| crystal | space group | system | functional | energy to exchange two nearby atoms [eV] |
|---|---|---|---|---|
| PtGe2 | Pnma | one germanium and one platinum atom with their lattice sites swapped, charge: 0 | ML-r²SCAN | 2.2 |